Estimated by a model fitted to DFT

Task: estimate the estimated r2SCAN+rVV10 result for chalcopyrite CaGeN2(110) grown on 4H SiC(10-10).
Answer: ideal work of separation 2.16 J m⁻²

Q: What does estimated r2SCAN+rVV10 give for tetragonal FeNi(001) grown on monoclinic Al2O3(100) (remark: this method failed a lab check: work of separation)?
A: The ideal work of separation is 0.93 J m⁻².

Task: estimate the estimated r2SCAN+rVV10 result for cubic La(100) grown on β-Mo2N(101).
Answer: ideal work of separation 3.43 J m⁻²

Q: What does estimated r2SCAN+rVV10 give for hexagonal HfB2(10-11) grown on tetragonal PdS(001) (remark: this method failed a lab check: work of separation)?
A: The ideal work of separation is 2.77 J m⁻².